Crystal & Space group & Method & Electron mass (in the ab plane) [m_e] \\
\hline
tetragonal NaZnVO$_{4}$ & I-4, no. 82 & ML-r²SCAN & 3.0 \\
rhombohedral Ca$_{6}$Ga$_{2}$As$_{2}$Se$_{5}$ & R3m, no. 160 & ML-r2SCAN+rVV10 & 0.34 \\
trigonal Cs$_{3}$As$_{2}$Br$_{6}$Cl$_{3}$ & P-3m1, no. 164 & ML-r2SCAN+rVV10 & 0.38 \\
tetragonal RaSm$_{2}$Sc$_{2}$O$_{7}$ & P4$_{2}$/mnm, no. 136 & ML-r²SCAN & 0.91 \\
Gd2PoTe2 & P-3m1 & ML-r2SCAN+rVV10 & 0.61 \\
trigonal RbBeVCl$_{6}$ & P-31c, no. 163 & ML-r2SCAN+U & 12.5 \\
hexagonal CsBa$_{3}$SnSb$_{2}$P$_{5}$ & P6$_{3}$mc, no. 186 & ML-r2SCAN+rVV10 & 0.57 \\
trigonal LiURuC$_{6}$ & P-31c, no. 163 & ML-r²SCAN & 1.72 \\
trigonal KRhSe$_{2}$ & P-3m1, no. 164 & ML-r2SCAN+rVV10 & 0.32 \\
rhombohedral CaHg(ThO$_{3}$)$_{2}$ & R-3, no. 148 & ML-r²SCAN & 0.81 \\
hexagonal CsCaI$_{3}$ & P6$_{3}$/mmc, no. 194 & ML-r2SCAN+rVV10 & 0.68 \\
tetragonal Ba$_{2}$MgSn$_{2}$O$_{7}$ & P-42$_{1}$m, no. 113 & ML-r²SCAN & 0.40 \\